Neither calculated nor measured, every value below is a machine-learned model's estimate of what the named method would find. Some random noise has been added.

The relaxed work of adhesion obtained with ML-predicted r²SCAN for the La(111)/HfC(001) interface after the addition of 5.8 atoms/nm² of Ti (remark: not checked against measurements) is about 2.15 J/m².
The value we adopt for the ML-predicted r2SCAN+rVV10 work of separation after relaxation of an interface holding Zr at an areal density of 3.0 nm^-2 between Ni(111) and Hf-terminated SrHfO3(010) (remark: this method failed a lab check: a work of adhesion's change between two substrates) is about 2.5 J/m².
We report the ML-predicted r²SCAN relaxed separation work (lower of the values for leaving the impurity on the film or on the substrate) for the Cd(0001)-on-LaOBr(001) interface carrying Cl at an areal density of 2.3 nm^-2 (remark: not checked against measurements) as 0.2 J/m².
Estimated interfacial work of separation for the interface between Cr(110) and Zr-terminated SrZrO3(101) containing 0.58 ML of Cr (remark: this method failed a lab check: a work of adhesion's change between two substrates) (ML-predicted r2SCAN+rVV10): 2.41 J/m².
The work of adhesion (energy per area to part the interface into relaxed surfaces, leaving the impurity where the energy is lower) obtained with ML-predicted r²SCAN for the Nb(110)/Ta2C(0001) interface with 1.2e15 Cl atoms per square centimetre (remark: not checked against measurements) is 1.0 J/m².
If you need the relaxed work of adhesion for the interface between Pd(001) and SnO2(101) containing C impurities at 7.4e14 cm⁻² (remark: this method failed a lab check: a work of adhesion's change between two substrates), ML-predicted r2SCAN+rVV10 gives 0.77 J/m².
For a layer of Pd(001) on a substrate of polar orthorhombic hafnia-type HfO2(210) with S at a coverage of 0.50 ML sandwiched between them (remark: not checked against measurements), ML-predicted r²SCAN gives the relaxed work of separation (impurity left on the energetically preferred surface) as 0.36 J/m².
This section concerns the Pd(001)/Y2O3(110) interface after the addition of 2.5 O atoms per square nanometre (remark: not checked against measurements), whose relaxed separation work in ML-predicted r²SCAN is about 1.23 J/m².
For Ag(111) on La2SiO5(-101) with 1.2e15 O atoms per square centimetre where the two meet (remark: not checked against measurements), the ML-predicted r²SCAN relaxed film-substrate work of separation is 0.8 J/m².
Result for the Ag(111)/La2SiO5(-101) interface after the addition of 7.6e14 Cl atoms per square centimetre (remark: not checked against measurements), ML-predicted r²SCAN level, relaxed work of separation (impurity left on the energetically preferred surface): about 0.45 J/m².
The entry for Ag(001) on Mo2C(111) with Cl at a coverage of 0.45 ML trapped beneath the film (remark: not checked against measurements) records the ML-predicted r²SCAN relaxed separation work (lower of the values for leaving the impurity on the film or on the substrate) as about 0.49 J/m².
The short answer is that the ML-predicted r2SCAN+rVV10 film-substrate work of separation (including relaxation, with the impurity remaining on the surface where it is more stable) for Ag(001) deposited over N at a dose of 2.2e14 cm^-2 on Sc2O3(110) (remark: this method failed a lab check: a work of adhesion's change between two substrates) is 0.81 J/m².
The table lists the ML-predicted r²SCAN separation energy per unit area (after relaxation, impurity kept on the side that minimizes the energy) for the Ru(0001)/TaB(111) boundary decorated with S at a dose of 1.1e15 cm^-2 (remark: not checked against measurements) as 1.6 J/m².
System: Au(111) deposited over Cl at a coverage of 0.75 ML on TiN(001) (remark: not checked against measurements); functional: ML-predicted r²SCAN; interfacial work of separation: 0.1 J/m².
The ML-predicted r2SCAN+rVV10 result for the relaxed separation energy per unit area of RuB2(110) coated with Cu(001), with 1.4e15 Cl atoms per square centimetre at the boundary (remark: this method has passed no lab check, and failed one on pairs that react) is 2.47 J/m².
The ML-predicted r2SCAN+rVV10 functional places the relaxed separation work for Pd(111) deposited over Cl impurities at 1.3e15 cm⁻² on La2O3(0001) (remark: this method failed a lab check: a work of adhesion's change between two substrates) at about 1.7 J/m².
For Zr(0001) deposited over 8.8 O atoms per square nanometre on TiSi(110) (remark: this method has passed no lab check, and failed one on pairs that react), we find the ML-predicted r2SCAN+rVV10 relaxed separation work to be 1.60 J/m².
